trigonal Cs2Rb6Pd [P-3m1] was studied in ML-r2SCAN, where its interband ε_2 at 5 eV equals 0.519.

trigonal NiRu2Sc3 [P-3m1] was studied in ML-r2SCAN, where its interband ε_2 at 5 eV equals 12.3.

Within ML-r2SCAN, tetragonal Ba2CoAgP [P4/mmm] is found to have an interband ε_2 at 5 eV of 4.74.

Within ML-r2SCAN+rVV10, monoclinic Rb3ThPu2S6 [C2/m] is found to have an interband ε_2 at 5 eV of 4.07.

Within ML-r2SCAN, tetragonal SrTiPt3 [I4mm] is found to have an interband ε_2 at 5 eV of 8.08.

Within ML-r2SCAN, Ba2InIrAg6 [Fm-3m] is found to have an interband ε_2 at 5 eV of 4.30.

tetragonal Na3SiAl3 [P4/mmm] was studied in ML-r2SCAN, where its interband ε_2 at 5 eV equals 3.63.

Pt3Cd2S2 [R-3m] was studied in ML-r2SCAN, where its interband ε_2 at 5 eV equals 7.32.

trigonal La3Yb3Ge9BRh4 [P3] was studied in ML-r2SCAN, where its interband ε_2 at 5 eV equals 8.9.

tetragonal LaTb2GaC [P4/mmm] was studied in ML-r2SCAN, where its interband ε_2 at 5 eV equals 6.70.

Within ML-r2SCAN, cubic Ni9O8 [Fm-3m] is found to have an interband ε_2 at 5 eV of 3.10.

cubic niobium monoselenide (NbSe) [Fm-3m] was studied in ML-r2SCAN, where its interband ε_2 at 5 eV equals 7.72.